Calculated results with some random noise added

hafnium zirconate [Pc], V(Zr)–Si(Hf) center, ordered alloy structure | approximate DFT-HSE06 (remark: Si_Hf–v_Zr(0) can rearrange into a lower defect; the host may rearrange around Si_Hf–v_Zr(0); the host may rearrange around Si_Hf–v_Zr(-1); Si_Hf–v_Zr can rearrange into a lower defect) | (0/-) thermodynamic transition level above the valence band edge: 1.08 eV
low quartz (silicon dioxide), S(O)–Hf(Si) center | approximate DFT-HSE06 (remark: some electrons of Hf_Si–S_O(-2) may be the host's own; the host may rearrange around Hf_Si–S_O(-2)) | (0/2-) thermodynamic transition level above the valence band edge: 7.25 eV
β-trisilicon tetranitride, B(Si)–B(Si) center | approximate DFT-HSE06 (remark: the host may rearrange around B_Si–B_Si(0)) | (0/-) thermodynamic transition level above the valence band edge: 1.38 eV
rhombohedral lanthanum aluminum oxide, V(Al)–F(O) center | approximate DFT-HSE06 (remark: the host may rearrange around F_O–v_Al(+1)) | (+/2-) thermodynamic transition level above the valence band edge: 1.08 eV
theta-aluminium oxide [C2/m], N(O)–Mg(Al) center | approximate DFT-HSE06 | (-/2-) thermodynamic transition level above the valence band edge: 3.98 eV
wurtzite aluminium nitride, O(N)–Ge(Al) center | approximate DFT-HSE06 | (2+/0) thermodynamic transition level above the valence band edge: 3.09 eV
zinc-blende gallium(III) arsenide [F-43m], Ga(As) center | approximate DFT-HSE06 | (-/2-) thermodynamic transition level above the valence band edge: 0.99 eV
diamond cubic elemental silicon, Sn(Si)–Se(Si) center | approximate DFT-HSE06 | (2+/+) thermodynamic transition level above the valence band edge: 0.43 eV
monoclinic ZrO2 [P21/c], Nb on Zr's site next to Si on Zr's site | approximate DFT-HSE06 | (0/-) thermodynamic transition level above the valence band edge: 4.63 eV
wurtzite GaN [P63mc], Mn on Ga's site | approximate DFT-HSE06 | (+/0) thermodynamic transition level above the valence band edge: 0.6 eV
C [Fd-3m], vacancy of C next to interstitial H | approximate DFT-HSE06 (remark: v_C–H_i(-3) may not be converged) | (2-/3-) thermodynamic transition level above the valence band edge: 5.46 eV
indium gallium zinc oxide [P2/m], F(i) center, ordered alloy structure | approximate DFT-HSE06 (remark: F_i(+1) can rearrange into a lower defect; F_i can rearrange into a lower defect) | (2+/+) thermodynamic transition level above the valence band edge: 0.1 eV